Neural-network predictions for materials that may not exist

compound; symmetry; system; method; remark; result
Zn2CuNi2; I222; (103) surface; ML-r2SCAN; -; E_ads(Cl) from r2SCAN -1.47 eV
InGaP2(001) [zincblende (100)] with a TaN(10-10) (P-6m2) overlayer; -; -; ML-r2SCAN+rVV10; this method failed a lab check; work of separation 0.80 J/m^2